Estimated by a model fitted to DFT

| Compound | Theory | Remark | Result |
|---|---|---|---|
| La(111) on ZnWO4(010) (wolframite structure) | ML-estimated r2SCAN+rVV10 | this method failed a lab check: a work of adhesion's change between two substrates | reversible work per unit area to separate the interface into two free surfaces 1.8 J/m² |
| P63/mcm Zr5Ge3(10-10) on I4/mmm Cs2HgO2(110) | ML-estimated r2SCAN+rVV10 | this method failed a lab check: work of separation | work per unit area to separate the interface into two free surfaces 2.4 J/m² |